Surrogate-model predictions

crystal & theory & remark & result \\
\hline
Pm$\bar{3}$m PaIr$_3$(100) covered by P$\bar{6}$m2 NbN(10$\bar{1}$0) & estimated r2SCAN+rVV10 & - & work of separation (WoS) 3.21 J m⁻² \\
Pmn2$_1$ Cu$_2$HgSiSe$_4$(010) covered by P2$_1$/c BaO$_2$H$_2$(001) & estimated r2SCAN+rVV10 & - & work of separation (WoS) 0.59 J m⁻² \\
Pnma Ca$_2$SiO$_4$(100) covered by Fm$\bar{3}$m HfC(100) & estimated r2SCAN+rVV10 & this method failed a lab check: work of separation & work of separation (WoS) 1.03 J m⁻² \\
Hf(0001) on YTaO4(−111) (M′-fergusonite structure) & estimated r2SCAN+rVV10 & this method failed a lab check: a work of adhesion's change between two substrates & interfacial cleavage energy 2.07 J m⁻² \\
P42/nmc HfO2(101) on Fm-3m CoO(100) & estimated r2SCAN+rVV10 & - & work of separation (WoS) 1.39 J m⁻² \\
Pm$\bar{3}$m TiRe(110) covered by Fm$\bar{3}$m CoSi$_2$(110) & estimated r2SCAN+rVV10 & - & work of separation (WoS) 4.82 J m⁻² \\
Pm$\bar{3}$m ScPd$_3$(110) covered by Pm$\bar{3}$m HfRu(110) & estimated r2SCAN+rVV10 & - & work of separation (WoS) 4.06 J m⁻² \\
I4/m Nb$_5$Te$_4$(110) covered by I4/m Hf$_5$Te$_4$(110) & estimated r2SCAN+rVV10 & - & work of separation (WoS) 1.41 J m⁻² \\